# Approximate values from a learned model for possibly hypothetical materials (not calculations)

compound & space group & functional & remark & minimum lattice thermal conductivity [W/(m·K)] \\
\hline
Ti6IrIn & Pm-3 & ML-r²SCAN & probably metallic, and in good metals electrons carry most of the heat & 0.803 \\